{"formula": "Eu7O2Pt3", "sg": "I4/mmm", "xc": "ML-r2SCAN+rVV10", "bulk modulus [GPa]": 65}